ML-r²SCAN+rVV10 shifted to the HSE06 gap gives C₈Li₁₀Zn₃N₈O₁₀ [P2₁/c] a direct absorption coefficient at 589 nm of 0.0 per μm.
ML-r²SCAN+U shifted to the HSE06 gap gives MnIn₂PO₈ [P2₁/m] a direct absorption coefficient at 589 nm of 0.0 per μm.
ML-r²SCAN shifted to the HSE06 gap predicts that CaSnO₃ [P2₁/m] has a direct absorption coefficient at 589 nm of 0.0 per μm.
ML-r²SCAN+rVV10 shifted to the HSE06 gap predicts that C₁₇H₁₀BrP₃O₂ [P1̄] has a direct absorption coefficient at 589 nm of 0.0 per μm.
ML-r²SCAN shifted to the HSE06 gap gives Ba₅Si₂N₆ [C2/m] a direct absorption coefficient at 589 nm of 0.0 per μm.
ML-r²SCAN+rVV10 shifted to the HSE06 gap predicts that CsNa₂Mg₂H₇ [I4/mmm] has a direct absorption coefficient at 589 nm of 0.0 per μm.
ML-r²SCAN+rVV10 shifted to the HSE06 gap predicts that Ge₃Te₄W₃S₈ [Fddd] has a direct absorption coefficient at 589 nm of 12.4 per μm.
ML-r²SCAN+rVV10 shifted to the HSE06 gap predicts that Ba5Li2P7 [P-1] has a direct absorption coefficient at 589 nm of 14.7 per μm.
ML-r²SCAN+U shifted to the HSE06 gap predicts that La2FeRhO6 [P21/c] has a direct absorption coefficient at 589 nm of 0.0 per μm.
ML-r²SCAN+U shifted to the HSE06 gap predicts that NaZnZr₂F₁₁ [C2/m] has a direct absorption coefficient at 589 nm of 0.0 per μm.
ML-r²SCAN shifted to the HSE06 gap predicts that NaN [C2/m] has a direct absorption coefficient at 589 nm of 19.0 per μm.
ML-r²SCAN shifted to the HSE06 gap gives Ba₄SrCa₆Nd₂IrO₁₆ [P222₁] a direct absorption coefficient at 589 nm of 0.2 per μm.
ML-r²SCAN shifted to the HSE06 gap gives Sc₂PtAuSiSb [R3m] a direct absorption coefficient at 589 nm of 28.4 per μm.
ML-r²SCAN+rVV10 shifted to the HSE06 gap predicts that C₄H₄BrN₂Se₃Cs [P2₁/c] has a direct absorption coefficient at 589 nm of 0.0 per μm.
ML-r²SCAN+U shifted to the HSE06 gap predicts that Ac₂NiSnO₆ [C2/m] has a direct absorption coefficient at 589 nm of 0.0 per μm.
ML-r²SCAN+rVV10 shifted to the HSE06 gap gives InGaTe₂S [R3] a direct absorption coefficient at 589 nm of 1.9 per μm.
ML-r²SCAN shifted to the HSE06 gap gives KHC₃O₂ [P2₁/c] a direct absorption coefficient at 589 nm of 0.0 per μm.
ML-r²SCAN shifted to the HSE06 gap predicts that Sr₂InGaO₅ [P2₁/c] has a direct absorption coefficient at 589 nm of 0.0 per μm.
ML-r²SCAN shifted to the HSE06 gap gives Sc₆Ta₆Cd₃O₂₆ [P1̄] a direct absorption coefficient at 589 nm of 0.2 per μm.
ML-r²SCAN+U shifted to the HSE06 gap gives Li₂Mn(PO₄)F [P2₁/c] a direct absorption coefficient at 589 nm of 0.0 per μm.
ML-r²SCAN+rVV10 shifted to the HSE06 gap predicts that K₂ScNpSe₄ [P2/m] has a direct absorption coefficient at 589 nm of 9.0 per μm.
ML-r²SCAN shifted to the HSE06 gap predicts that TiNb₂O₇ [C2/c] has a direct absorption coefficient at 589 nm of 0.0 per μm.
ML-r²SCAN shifted to the HSE06 gap gives Li₂CdO₄ [I4₁/a] a direct absorption coefficient at 589 nm of 0.0 per μm.
ML-r²SCAN+rVV10 shifted to the HSE06 gap predicts that RbTlSe₂ [C2/c] has a direct absorption coefficient at 589 nm of 2.9 per μm.
ML-r²SCAN shifted to the HSE06 gap predicts that CsNaPbF₆ [P3̄1c] has a direct absorption coefficient at 589 nm of 0.0 per μm.
ML-r²SCAN shifted to the HSE06 gap predicts that PuAs₂O₇ [Pa3̄] has a direct absorption coefficient at 589 nm of 0.0 per μm.
ML-r²SCAN+rVV10 shifted to the HSE06 gap predicts that Tl₂GeTe₄ [Pnma] has a direct absorption coefficient at 589 nm of 30.5 per μm.
ML-r²SCAN+rVV10 shifted to the HSE06 gap predicts that C14H14Br2K2O5 [P21] has a direct absorption coefficient at 589 nm of 0.0 per μm.
ML-r²SCAN shifted to the HSE06 gap gives K₂BaLuSe₂O₁₀ [P1̄] a direct absorption coefficient at 589 nm of 0.0 per μm.
ML-r²SCAN shifted to the HSE06 gap predicts that FrCs₂KW₂O₈ [I4̄2m] has a direct absorption coefficient at 589 nm of 0.0 per μm.
ML-r²SCAN+rVV10 shifted to the HSE06 gap predicts that C₁₆H₁₂As₂O₆Zn [P1̄] has a direct absorption coefficient at 589 nm of 0.0 per μm.
ML-r²SCAN+rVV10 shifted to the HSE06 gap predicts that KSr₂AsPb₅F₄ [R3̄m] has a direct absorption coefficient at 589 nm of 28.7 per μm.